Machine-learning estimates, not calculations

P63/mmc V2AlC(0001) on I41/amd BaCu2O2(100); estimated r2SCAN+rVV10 (remark: this method failed a lab check: work of separation); work of separation per unit area: 2.56 J/m²
Amm2 BaTiO3(010) on P-3m1 CaMg2Sb2(0001); estimated r2SCAN+rVV10; work of separation per unit area: 0.98 J/m²
Na(110) on V2C(111) (ζ-Fe2N structure); estimated r2SCAN+rVV10 (remark: this method has passed no lab check, and failed one on pairs that react); interface separation energy: 1.23 J/m²
hexagonal niobium nitride (101̄0) deposited on cubic V₃Sb (110); estimated r2SCAN+rVV10; work of separation per unit area: 4.1 J/m²